Estimated by a model fitted to DFT

With estimated r2SCAN+rVV10, we obtain for Ca2Nb2O7 (110) (Fd-3m) covered by LiC (011) (Immm) a work of separation of 0.8 J m⁻².
Calculations on W (111) (Im-3m) covered by RuO2 (110) (P42/mnm) with estimated r2SCAN+rVV10 yield a work of separation of 4.27 J m⁻².
Calculations on P42/mnm Bi2MgO6(100) on P4/nmm LiOH(001) with estimated r2SCAN+rVV10 yield a work of separation of 0.34 J m⁻².
With estimated r2SCAN+rVV10, we obtain for CaH2 (001) (Pnma) covered by KTbS2 (0001) (R-3m) a work of separation of 0.22 J m⁻².
With estimated r2SCAN+rVV10, we obtain for Sc2C (0001) (P-3m1) covered by NbSb2 (10-1) (C2/m) a work of separation of 2.39 J m⁻².
With estimated r2SCAN+rVV10, we obtain for TaC (100) (Fm-3m) covered by CoSi2 (111) (Fm-3m) a work of separation of 2.31 J m⁻².
Calculations on Ba2PbO4 (001) (I4/mmm) covered by Ta5B6 (010) (Cmmm) with estimated r2SCAN+rVV10 (remark: this method failed a lab check: work of separation) yield a work of separation of 1.53 J m⁻².
With estimated r2SCAN+rVV10, we obtain for Cu3Au (111) in contact with MgCO3 (10−14) (remark: this method failed a lab check: a work of adhesion's change between two substrates) a work of separation of 0.49 J m⁻².
With estimated r2SCAN+rVV10, we obtain for Zn (0001) in contact with Hf-terminated SrHfO3 (010) (remark: this method failed a lab check: a work of adhesion's change between two substrates) a work of separation of 0.77 J m⁻².
Calculations on Pnma IrSi(101) on Pmmn Cu3Al(001) with estimated r2SCAN+rVV10 yield a work of separation of 3.18 J m⁻².
Calculations on HfB2 (11-20) (P6/mmm) covered by YGa2 (0001) (P6/mmm) with estimated r2SCAN+rVV10 yield a work of separation of 3.04 J m⁻².
With estimated r2SCAN+rVV10, we obtain for HoHg (110) (Pm-3m) covered by Ag3Sn (100) (Pmmn) a work of separation of 1.94 J m⁻².
With estimated r2SCAN+rVV10, we obtain for TaB2 (0001) (P6/mmm) covered by LuRh2 (111) (Fd-3m) a work of separation of 5.59 J m⁻².
Calculations on Cmm2 V2MoO8(010) on F-43m GaAs(110) with estimated r2SCAN+rVV10 yield a work of separation of 0.96 J m⁻².
Calculations on Pnnm In4Te3(010) on Pm-3m RbHgF3(110) with estimated r2SCAN+rVV10 yield a work of separation of 0.66 J m⁻².
With estimated r2SCAN+rVV10, we obtain for TiSi2 (111) (Fddd) covered by La2BiO2 (101) (I4/mmm) a work of separation of 1.23 J m⁻².